Predictions of a model fitted to DFT for known or invented materials (not first-principles results):

Calculations on BaIn2Si9 (R-3m) with ML-DFT-r2SCAN yield an Im ε_inter at ħω = 0.5 eV of 11.